# ML estimates for known or invented materials (not simulated directly)

With ML-r²SCAN, we obtain for Nb6WMn5 [No. 71] a shear modulus of 97 GPa.
Calculations on a neutral nitrogen vacancy (V_N) in MgZr2N3 [No. 12] (N-rich growth conditions) with ML-r²SCAN yield a formation energy of 4.06 eV.
With ML-HSE06, we obtain for amorphous Ga18Ge9Te73 (remark: a learned potential made the glass) an estimated gap without tail states of 1.30 eV.
With ML-r²SCAN, we obtain for the a-Al2O3/Al3Pd interface, interfacial oxygen 4.5 nm⁻² (remark: a learned potential made the glass) a unrelaxed work of separation of 2.64 J/m².
Calculations on LaVO4(11-1) [No. 13] with ML-r²SCAN yield a surface energy of 0.63 J/m².
Calculations on CsSmCoS3 [No. 63] with ML-HSE06 (remark: 4f levels left out) yield an estimated band gap of 2.52 eV.
Calculations on SrTi6O13 [P-1] with ML-HSE06 yield an electronic permittivity of 5.05.
Calculations on the barium self-interstitial (Ba_i) in Ba3W2O9 [No. 15] (in the growth limit that most favours this defect) with ML-r²SCAN with HSE06 band edges (remark: further charges may be stable) yield a formation energy with Fermi level in mid gap of 4.55 eV.